Machine-learning estimates, not calculations

Q: What does ML-predicted r2SCAN+rVV10 give for a film of Pm-3m AuZn (110) on I4/mmm KAgO (101) (remark: this method failed a lab check: work of separation)?
A: The ideal work of separation is 0.91 J/m^2.

Task: estimate the ML-predicted r2SCAN+rVV10 result for Fm-3m TbTe(100) on P63/mmc Tm(10-11).
Answer: ideal work of separation 1.59 J/m^2

Q: What does ML-predicted r2SCAN+rVV10 give for a film of Cmcm Nb2B3 (010) on Fm-3m silver (100)?
A: The ideal work of separation is 2.66 J/m^2.

Q: What does ML-predicted r2SCAN+rVV10 give for a film of P21/m Nb2Se3 (10-1) on P4/mbm Nb3B2 (100)?
A: The ideal work of separation is 1.98 J/m^2.

Task: estimate the ML-predicted r2SCAN+rVV10 result for a film of Pnma molybdenum digermanide (001) on P63/mmc magnesium (10-11).
Answer: ideal work of separation 2.34 J/m^2

Q: What does ML-predicted r2SCAN+rVV10 give for a film of Immm V3B4 (001) on Pm-3m MgAu (100)?
A: The ideal work of separation is 3.05 J/m^2.

Q: What does ML-predicted r2SCAN+rVV10 give for a film of P6/mmm yttrium disilicide (11-20) on Fm-3m iridium (100)?
A: The ideal work of separation is 4.65 J/m^2.

Task: estimate the ML-predicted r2SCAN+rVV10 result for a film of Pm-3m TmAu (110) on Pm-3m YAg (110).
Answer: ideal work of separation 2.32 J/m^2

Q: What does ML-predicted r2SCAN+rVV10 give for a film of I4/mcm dimolybdenum boride (001) on Pm-3m potassium magnesium fluoride (110) (remark: this method failed a lab check: work of separation)?
A: The ideal work of separation is 0.71 J/m^2.

Q: What does ML-predicted r2SCAN+rVV10 give for a film of P63/mmc beryllium (10-10) on R-3m RbLuSe2 (10-14) (remark: this method failed a lab check: work of separation)?
A: The ideal work of separation is 0.69 J/m^2.

Task: estimate the ML-predicted r2SCAN+rVV10 result for a film of I-42d silica (100) on F-43m cadmium selenide (110).
Answer: ideal work of separation 1.11 J/m^2

Task: estimate the ML-predicted r2SCAN+rVV10 result for a film of C2/m Ni3Sn4 (001) on I4/mmm Ba2ZnN2 (001) (remark: this method failed a lab check: work of separation).
Answer: ideal work of separation 1 J/m^2